Surrogate-model predictions for materials that may not exist (not first-principles results):

ML-r2SCAN predicts that Y2Sc2Al4GaSi5 (Amm2) has an elastic stiffness C33 of 171 GPa.